BaGeTeO$_6$ (P$\bar{6}$c2, no. 188), substitutional F on the O site by ML-HSE06 hybrid DFT (remark: further charges may be stable) → transition level below conduction band (+1/0) 1.24 eV
TlAl$_2$K$_{12}$Cs$_9$Sb$_{10}$ (P4mm, no. 99), antisite Cs on the Al sublattice by ML-HSE06 hybrid DFT (remark: further charges may be stable) → transition level below conduction band (+1/0) 0.93 eV
PtSe (P4$_2$/mbc, no. 135), substitutional F on the Se site by ML-r2SCAN with HSE06 band edges (remark: further charges may be stable) → transition level below conduction band (+1/0) 0.05 eV
Al4Si4C7 (R-3m), C vacancy by ML-r2SCAN with HSE06 band edges (remark: further charges may be stable) → transition level below conduction band (+1/0) 0.46 eV
Nd$_2$GaN$_3$ (Cc, no. 9), antisite N on the Ga sublattice by ML-DD-RSH-CAM (remark: further charges may be stable; 4f levels left out) → transition level below conduction band (+1/0) 1.32 eV
SiC (F-43m), N on C's site by ML-r2SCAN with HSE06 band edges (remark: further charges may be stable) → transition level below conduction band (+1/0) 0.03 eV
Zn$_7$NiO$_8$ (Cm, no. 8), substitutional Cl on the O site by ML-r2SCAN with HSE06 band edges (remark: further charges may be stable) → transition level below conduction band (+1/0) 0.09 eV
TiBaP$_2$S$_8$ (P$\bar{3}$, no. 147), native Ti interstitial by ML-HSE06 hybrid DFT (remark: further charges may be stable) → transition level below conduction band (+1/0) 0.06 eV